Estimates for ideal, clean interfaces

According to ML-estimated r2SCAN+rVV10, the MgSiN<sub>2</sub>(100) (Pna2<sub>1</sub>)/CaZn<sub>2</sub>As<sub>2</sub>(10-11) (P-3m1) interface has a work of separation per unit area of 1.07 J/m².
At the ML-estimated r2SCAN+rVV10 level, the Zr<sub>3</sub>Te(110) (I-4)/SrMg(100) (Pm-3m) interface shows a work of separation per unit area of 2.13 J/m².
At the ML-estimated r2SCAN+rVV10 level, the NaAlF<sub>4</sub>(010) (Cmcm)/Rh<sub>2</sub>O<sub>3</sub>(010) (Pbcn) interface shows a work of separation per unit area of 0.45 J/m².
According to ML-estimated r2SCAN+rVV10, the Ni<sub>3</sub>Ge(100) (Pm-3m)/LaNi<sub>2</sub>(110) (Fd-3m) interface has a work of separation per unit area of 3.89 J/m².
According to ML-estimated r2SCAN+rVV10, the LiPb(10-11) (R-3m)/Ca<sub>2</sub>SiO<sub>4</sub>(100) (Pnma) interface (remark: this method failed a lab check: work of separation) has a work of separation per unit area of 1.17 J/m².
According to ML-estimated r2SCAN+rVV10, Y(0001) on calcium hexaboride-type LaB<sub>6</sub>(111) (remark: this method has passed no lab check, and failed one on pairs that react) has an interface separation energy of 2.31 J/m².
According to ML-estimated r2SCAN+rVV10, I4/mcm CoSn2(101) on Fd-3m YNi2(100) has a work of separation per unit area of 2.58 J/m².
According to ML-estimated r2SCAN+rVV10, the MnPt(001) (P4/mmm)/ZnAl<sub>2</sub>O<sub>4</sub>(100) (Fd-3m) interface (remark: this method failed a lab check: work of separation) has a work of separation per unit area of 2.76 J/m².
According to ML-estimated r2SCAN+rVV10, Li(110) on Si<sub>3</sub>N<sub>4</sub>(10−10) (β-silicon nitride type) (remark: this method failed its lab check) has an interface separation energy of 1.8 J/m².
At the ML-estimated r2SCAN+rVV10 level, Os(0001) on antifluorite-type Na<sub>2</sub>O(110) (remark: this method failed a lab check: a work of adhesion's change between two substrates) shows an interface separation energy of 1.19 J/m².
According to ML-estimated r2SCAN+rVV10, Pd(001) on ZrO<sub>2</sub>(210) (polar orthorhombic hafnia type) (remark: this method failed a lab check: a work of adhesion's change between two substrates) has an interface separation energy of 1.41 J/m².
At the ML-estimated r2SCAN+rVV10 level, Fm-3m Ca(111) on P6/mmm YSi2(10-11) shows a work of separation per unit area of 1.57 J/m².
At the ML-estimated r2SCAN+rVV10 level, Mg(0001) on MoB(110) (α-MoB structure) (remark: this method has passed no lab check, and failed one on pairs that react) shows an interface separation energy of 2.52 J/m².
According to ML-estimated r2SCAN+rVV10, the BiGaO<sub>3</sub>(010) (Pcca)/Sr<sub>3</sub>V<sub>2</sub>O<sub>8</sub>(0001) (R-3m) interface has a work of separation per unit area of 0.81 J/m².
At the ML-estimated r2SCAN+rVV10 level, the Na(100) (Im-3m)/PdCoO<sub>2</sub>(01-12) (R-3m) interface shows a work of separation per unit area of 1.38 J/m².
At the ML-estimated r2SCAN+rVV10 level, the V<sub>3</sub>Sb(110) (Pm-3n)/Ge(111) (Fd-3m) interface (remark: this method failed a lab check: work of separation) shows a work of separation per unit area of 4.32 J/m².